Properties predicted by machine learning for possibly hypothetical materials (not calculations).

ML-r²SCAN+rVV10 shifted to the HSE06 gap run on C28H30TiBr4O8 (space group P2_12_12_1) finished: Abbe number (νd) = 18.1